A fitted model's guesses for known or invented materials (not simulated directly)

ML-r2SCAN gives tetragonal Hf3Co2Zn (space group P4/mmm) a modulus of rigidity of 73 GPa.
ML-r2SCAN gives monoclinic Ho2Tm2Ta5Ge4C3 (space group Cm) a modulus of rigidity of 91 GPa.
ML-r2SCAN gives monoclinic La2Ru2Sn (space group C2/c) a modulus of rigidity of 27.1 GPa.
ML-r2SCAN predicts that hexagonal ordered Fe2Ge0.5Si0.5 (space group P-6m2) has a modulus of rigidity of 69 GPa.
ML-r2SCAN gives hexagonal HfRuGa (space group P-62m) a modulus of rigidity of 88 GPa.
ML-r2SCAN predicts that TiMoGa6 (space group P4/mmm) has a modulus of rigidity of 87 GPa.
ML-r2SCAN predicts that rhombohedral V3Si2S2 (space group R-3m) has a modulus of rigidity of 74 GPa.
ML-PBEsol predicts that Li2US3 (space group C2/m) has a modulus of rigidity of 25.6 GPa.
ML-r2SCAN predicts that La3Mg4Zn2 (space group P63/mmc) has a modulus of rigidity of 21.1 GPa.
ML-r2SCAN+rVV10 gives triclinic GeSiTe3 (space group P-1) a modulus of rigidity of 8.0 GPa.
ML-r2SCAN predicts that orthorhombic CsHfVO5 (space group Pna2_1) has a modulus of rigidity of 34.8 GPa.
ML-r2SCAN predicts that tetragonal Ti2ZnRu (space group I4/mmm) has a modulus of rigidity of 71 GPa.
ML-r2SCAN predicts that tetragonal Sr2IrPt3B4 (space group P-4m2) has a modulus of rigidity of 69 GPa.
ML-r2SCAN+rVV10 predicts that TiTa3S6 (space group Pmma) has a modulus of rigidity of 75 GPa.
ML-r2SCAN gives monoclinic lithium ruthenate (space group C2/m) a modulus of rigidity of 72 GPa.
ML-r2SCAN gives Ti2CN (space group Pnnm) a modulus of rigidity of 200 GPa.
ML-r2SCAN gives ScHfCuAu (space group F-43m) a modulus of rigidity of 38.7 GPa.
ML-r2SCAN+U predicts that tetragonal Ca6V6I11Br11 (space group I4/mmm) has a modulus of rigidity of 9.0 GPa.
ML-r2SCAN+U gives Ge5O6 (space group P-1) a modulus of rigidity of 27.9 GPa.
ML-r2SCAN gives tetragonal YPd15Sn4 (space group P4/mmm) a modulus of rigidity of 60 GPa.
ML-r2SCAN predicts that hexagonal HfTiBiAs (space group P-6m2) has a modulus of rigidity of 61 GPa.
ML-r2SCAN+U gives Na3AlF6 (space group R3) a modulus of rigidity of 29.0 GPa.
ML-r2SCAN gives SrNbVO6 (space group P21/c) a modulus of rigidity of 40.2 GPa.
ML-r2SCAN gives hexagonal Zr3NiRh2Te3 (space group P-62m) a modulus of rigidity of 47.4 GPa.
ML-r2SCAN gives tetragonal TaTi4Si10 (space group I4/mmm) a modulus of rigidity of 129 GPa.
ML-r2SCAN predicts that tetragonal CuIrSb2 (space group P4/mmm) has a modulus of rigidity of 37.8 GPa.
ML-PBEsol gives HfZr6VN8 (space group Fm-3m) a modulus of rigidity of 165 GPa.
ML-r2SCAN+rVV10 predicts that orthorhombic Y4Al2InFe5Os3 (space group Amm2) has a modulus of rigidity of 55 GPa.
ML-r2SCAN gives orthorhombic SrMnHf2N4 (space group Cmcm) a modulus of rigidity of 108 GPa.
ML-r2SCAN predicts that tetragonal Ca2Ni12H11 (space group I4/mmm) has a modulus of rigidity of 66 GPa.
ML-r2SCAN gives monoclinic Bi3PO7 (space group C2/m) a modulus of rigidity of 30.8 GPa.
ML-r2SCAN+U predicts that SbV2O7 (space group Pa-3) has a modulus of rigidity of 27.1 GPa.